Estimated by a model fitted to DFT

| Formula | Method | Remark | W$_{sep}$ [J m⁻²] |
|---|---|---|---|
| tetragonal Ti$_5$Se$_4$(100)/orthorhombic W$_2$C(010) | ML-r2SCAN+rVV10 | - | 2.5 |
| hexagonal ZrNi$_3$(10$\bar{1}$0)/tetragonal BaO$_2$(110) | ML-r2SCAN+rVV10 | this method failed a lab check: work of separation | 2.7 |